Estimates for ideal, clean interfaces

| Formula | Functional | Remark | Ideal work of separation [J/m²] |
|---|---|---|---|
| Sc(0001)/BeAl2O4(101) interface | ML-estimated r²SCAN+rVV10 | this method failed a lab check: a work of adhesion's change between two substrates | 2.32 |
| FePd(101)/TmIn3(100) interface | ML-estimated r²SCAN+rVV10 | - | 2.7 |
| La(001)/β-gallia-type Ga2O3(100) interface | ML-estimated r²SCAN+rVV10 | this method failed a lab check: a work of adhesion's change between two substrates | 1.61 |
| TiAl3(112)/ScPO4(110) interface | ML-estimated r²SCAN+rVV10 | this method failed a lab check: work of separation | 0.83 |
| Fm-3m CoSi2(110) on Fm-3m HgPo(110) | ML-estimated r²SCAN+rVV10 | - | 1.64 |
| Fm-3m NbN(100) on P-3m1 SrMg2As2(0001) | ML-estimated r²SCAN+rVV10 | this method failed a lab check: work of separation | 1.13 |
| Ni(001)/CaZrO3(001) interface | ML-estimated r²SCAN+rVV10 | this method failed a lab check: a work of adhesion's change between two substrates | 1.68 |
| TaS2(0001)/Ge(100) interface | ML-estimated r²SCAN+rVV10 | this method failed a lab check: work of separation | 1.11 |
| Ce(001) on Ta-ended Ta2AlC(0001) (211 MAX structure) | ML-estimated r²SCAN+rVV10 | this method has passed no lab check, and failed one on pairs that react | 3.54 |
| LaMg3(111)/GdAlO3(110) interface | ML-estimated r²SCAN+rVV10 | this method failed a lab check: work of separation | 1.86 |
| AuSn(10-11)/Y2Ge2O7(001) interface | ML-estimated r²SCAN+rVV10 | this method failed a lab check: work of separation | 0.9 |
| P6/mmm BaAg5(10-10) on Pnma GeSe(100) | ML-estimated r²SCAN+rVV10 | this method failed a lab check: work of separation | 1 |
| CdF2(110)/Bi2Sn2O7(110) interface | ML-estimated r²SCAN+rVV10 | - | 0.91 |
| P-3m1 BaMg2As2(0001) on R-3m LaCuO2(11-20) | ML-estimated r²SCAN+rVV10 | - | 0.93 |
| Fd-3m ZrMo2(110) on R3m NiS(11-20) | ML-estimated r²SCAN+rVV10 | - | 3.84 |
| Pd(001)/B-terminated TiB2(0001) interface | ML-estimated r²SCAN+rVV10 | this method has passed no lab check, and failed one on pairs that react | 4.56 |
| Pm-3m K3OI(110) on P21/m ZrSe3(001) | ML-estimated r²SCAN+rVV10 | - | 0.33 |
| YGe(001)/Pb(111) interface | ML-estimated r²SCAN+rVV10 | - | 1.19 |
| SrGd2O4(001)/HfS3(001) interface | ML-estimated r²SCAN+rVV10 | - | 0.53 |
| Nb3Au(110)/TiIr3(100) interface | ML-estimated r²SCAN+rVV10 | - | 5.62 |
| Ba(110)/Li3PO4(010) interface | ML-estimated r²SCAN+rVV10 | this method failed a lab check: a work of adhesion's change between two substrates | 0.48 |
| Fm-3m Rh(110) on Fm-3m HfN(100) | ML-estimated r²SCAN+rVV10 | - | 3.76 |
| ZrTe2(0001)/AgCuS(001) interface | ML-estimated r²SCAN+rVV10 | this method failed a lab check: work of separation | 0.52 |
| Pm-3m NdHg(110) on F-43m ZnS(110) | ML-estimated r²SCAN+rVV10 | this method failed a lab check: work of separation | 1.64 |
| VIr3(111)/Os(10-11) interface | ML-estimated r²SCAN+rVV10 | - | 5.85 |
| Li3P(0001)/TlInTe2(100) interface | ML-estimated r²SCAN+rVV10 | - | 0.33 |
| CoSi2(110)/Al(100) interface | ML-estimated r²SCAN+rVV10 | - | 2.74 |
| monoclinic MoO2(010)/ZnSnF6(11-20) interface | ML-estimated r²SCAN+rVV10 | this method failed a lab check: work of separation | 1.13 |
| PbCl2(001)/Cu2MgSiS4(010) interface | ML-estimated r²SCAN+rVV10 | - | 0.31 |